Approximate values from a learned model for known or invented materials (not simulated directly)

When Ba2YPuO6 in C2/m is calculated with ML-HSE, the estimated SOC-corrected band gap is 3.19 eV.
We ran ML-HSE on MgZn2SnPN5 in P21 and found that its estimated SOC-corrected band gap is 3.03 eV.